a-B0.6Si0.4O1.7 on a GaP substrate was studied in ML-r2SCAN with hybrid band edges (remark: a learned potential made the glass; this method failed a lab check), where its electron barrier equals 3.78 eV.
Within ML-r2SCAN with hybrid band edges, a-Lu2O3 on an InGaAs2 substrate (remark: a learned potential made the glass; this method failed a lab check) is found to have an electron barrier of 2.55 eV.
a-Hf0.8Al0.2O1.38N0.35 on a GaN substrate was studied in ML-r2SCAN with hybrid band edges (remark: a learned potential made the glass; this method failed a lab check), where its electron barrier equals 1.45 eV.
a-Nb2O5 on a Si substrate was studied in ML-r2SCAN with hybrid band edges (remark: a learned potential made the glass; this method failed a lab check), where its electron barrier equals 0.17 eV.
Within ML-r2SCAN with hybrid band edges, a-Si0.8B0.2O1.38N0.35 on a Si substrate (remark: a learned potential made the glass; this method failed a lab check) is found to have an electron barrier of 2.94 eV.
Within ML-r2SCAN with hybrid band edges, amorphous Mg0.8Ga0.2Se1.1 on Si (remark: a learned potential made the glass; this method failed a lab check) is found to have an electron barrier of 1.05 eV.
Within ML-r2SCAN with hybrid band edges, amorphous Ge0.7Al0.3O1.85 on GaN (remark: a learned potential made the glass; this method failed a lab check) is found to have an electron barrier of 1.46 eV.
Within ML-r2SCAN with hybrid band edges, after melting in r2SCAN, a-Mg0.6Be0.4O on a GaAs substrate (remark: this method failed a lab check) is found to have an electron barrier of 2.16 eV.
a-Zn0.9Tm0.1O1.05 on a GaN substrate was studied in ML-r2SCAN with hybrid band edges (remark: a learned potential made the glass; this method failed a lab check; 4f levels left out), where its electron barrier equals -0.56 eV.
amorphous Mg0.9Ti0.1O1.1 on Si was studied in ML-r2SCAN with hybrid band edges (remark: a learned potential made the glass; this method failed a lab check), where its electron barrier equals 1.50 eV.
Within ML-r2SCAN with hybrid band edges, amorphous Hf0.6Si0.4O2 on monolayer MoS2 (remark: a learned potential made the glass; this method failed a lab check) is found to have an electron barrier of 2.45 eV.
Within ML-r2SCAN with hybrid band edges, a-Sr0.8La0.2O1.1 on a GaN substrate (remark: a learned potential made the glass; this method failed a lab check) is found to have an electron barrier of 1.12 eV.
amorphous Pb0.6Ti0.4O1.22N0.52 on 4H-SiC was studied in ML-r2SCAN with hybrid band edges (remark: a learned potential made the glass; this method failed a lab check), where its electron barrier equals -0.61 eV.
Within ML-r2SCAN with hybrid band edges, a-Ga0.8La0.2O1.5 on a MoS2 monolayer substrate (remark: a learned potential made the glass; this method failed a lab check) is found to have an electron barrier of 1.24 eV.
amorphous Hf0.8Si0.2O1.45N0.36 on monolayer MoSe2 was studied in ML-r2SCAN with hybrid band edges (remark: a learned potential made the glass; this method failed a lab check), where its electron barrier equals 1.71 eV.
Within ML-r2SCAN with hybrid band edges, amorphous Al0.9Si0.1As1.03 on 4H-SiC (remark: a learned potential made the glass; this method failed a lab check) is found to have an electron barrier of 0.43 eV.
amorphous Al0.6Ta0.4O1.9 on InAlAs2 was studied in ML-r2SCAN with hybrid band edges (remark: a learned potential made the glass; this method failed a lab check), where its electron barrier equals 1.49 eV.
Within ML-r2SCAN with hybrid band edges, a-Y0.7Zr0.3O1.09Si0.27 on a GaSb substrate (remark: a learned potential made the glass; this method failed a lab check) is found to have an electron barrier of 1.96 eV.
Within ML-r2SCAN with hybrid band edges, amorphous B0.9Nb0.1O1.6 on monolayer MoS2 (remark: a learned potential made the glass; this method failed a lab check) is found to have an electron barrier of 2.12 eV.
amorphous Er0.5Si0.5O1.27N0.32 on GaN was studied in ML-r2SCAN with hybrid band edges (remark: a learned potential made the glass; this method failed a lab check; 4f levels left out), where its electron barrier equals 2.38 eV.
a-Sn0.6Hf0.4O2 on a SiGe substrate was studied in ML-r2SCAN with hybrid band edges (remark: a learned potential made the glass; this method failed a lab check), where its electron barrier equals -0.12 eV.
a-Zr2Y2O7 on an InGaAs2 substrate was studied in ML-r2SCAN with hybrid band edges (remark: a learned potential made the glass; this method failed a lab check), where its electron barrier equals 2.59 eV.
a-In0.6La0.4O1.5 on a GaN substrate was studied in ML-r2SCAN with hybrid band edges (remark: a learned potential made the glass; this method failed a lab check), where its electron barrier equals -0.53 eV.
a-Hf0.8Dy0.2O1.9 on a 4H-SiC substrate was studied in ML-r2SCAN with hybrid band edges (remark: a learned potential made the glass; this method failed a lab check; 4f levels left out), where its electron barrier equals 0.73 eV.